Task: estimate the ML-r2SCAN result for Mo5W4 [I4/mmm].
Answer: predicted VBM–CBM gap 0.0 eV

Task: estimate the ML-r2SCAN result for B2Mo3Pd4Rh4 [Ima2].
Answer: ρ(300 K) 58 μΩ cm